# Predictions of a model fitted to DFT

Task: estimate the ML-r2SCAN+rVV10 result for Br10H3Mn3Sb3Te14U2 (Cm) (remark: without LO-TO splitting).
Answer: highest optical phonon frequency at Γ 1580 cm⁻¹

Q: What does ML-DFT-HSE06 give for LiSbMo2O8 (C2/c) (remark: without LO-TO splitting)?
A: The highest optical phonon frequency at Γ is 964 cm⁻¹.